Surrogate-model predictions

Crystal	Space group	Case	Method	Remark	Result
monoclinic hafnium oxide	-	substitutional niobium on the hafnium site adjacent to carbon in an interstitial position	surrogate hybrid DFT (HSE06)	shallow levels aren't counted	ε(+1/-1) − E<sub>v</sub> 3.17 eV
monoclinic ZrO2	P21/c	N on O's site next to interstitial C	ML-estimated hybrid DFT (HSE06)	shallow levels aren't counted	ε(+1/0) − E<sub>v</sub> 3.39 eV